Predictions of a model fitted to DFT for materials that may not exist:

[ML-HSE06+D3] InScTe3 (space group R3m): formation energy = -0.90 eV/atom
[ML-DFT (r2SCAN)] Pt3CaO6 (space group Immm): predicted band gap = 0.00 eV
[ML-DFT (r2SCAN)] amorphous Ti63Sr21Ge16 oxide (remark: a learned potential made the glass): static dielectric constant = 19.2
[ML-DFT (r2SCAN)] TiInGd2O5N (space group Pc): bulk modulus = 170 GPa
[an ML model of the study of a defect (r2SCAN, against HSE06's band edges)] Sn3BaO4 (space group P-62c), Zn_i (remark: further charges may be stable): defect's formation energy in mid-gap, under the growth that favours it = 2.38 eV
[ML-DFT (r2SCAN)] Mn7PtN2 (space group P4/mmm): bulk modulus = 137 GPa
[ML-r2SCAN+rVV10 with HSE06 band edges] Al2Mg2S5 (space group P-3m1), Al_Mg, at the defect's most favorable μ limit (remark: further charges may be stable): formation energy with Fermi level in mid gap = -0.33 eV
[ML-r2SCAN with HSE06 band edges] AgYSe2 (space group P212121), Mg_Y, at the defect's most favorable μ limit (remark: further charges may be stable): formation energy with Fermi level in mid gap = -0.07 eV
[ML-r2SCAN+D3] a-Ge37Sb7Te56 (remark: a learned potential made the glass): formation energy = 0.04 eV/atom
[ML-HSE06 + SOC] MgS0.5Se0.5/Al0.6875Ga0.3125As0.5P0.5 heterojunction (substrate: Si0.875Sn0.125(001)) (remark: this method failed a lab check): electron barrier from the first layer into the second = -0.30 eV
[ML-r2SCAN+rVV10 with HSE06 band edges] InKS2 (space group R-3m), Ca_K, at the defect's most favorable μ limit (remark: further charges may be stable): formation energy with Fermi level in mid gap = -0.26 eV
[ML-DFT (r2SCAN)] Co8Hf5K6As12 (space group R-3m), (0001) surface: work function = 1.94 eV
[ML-r2SCAN with hybrid band edges] a-Si0.8Sc0.2O1.9/GaN gate stack (remark: a learned potential made the glass; this method failed a lab check): electron barrier = 3.78 eV
[an ML model of a dielectric-dependent hybrid + SOC] Ca0.5Pb0.5Zr0.5Hf0.5O3/SrHfO3 on Ba0.5Sr0.5TiO3(001) (remark: this method failed a lab check): hole barrier from the first layer into the second = 1.57 eV
[ML-r2SCAN+rVV10] SrGe (space group Cmcm), (010) surface: work function = 1.91 eV
[ML-r2SCAN+rVV10] Sr12Sn3Ge2Te8Se (space group P21): bulk modulus = 35.2 GPa